Properties predicted by machine learning for materials that may not exist (not calculations):

ML-r²SCAN run on MgCr7Cu5O15 (Pm, monoclinic) finished: asymptotic Curie temperature = -125 K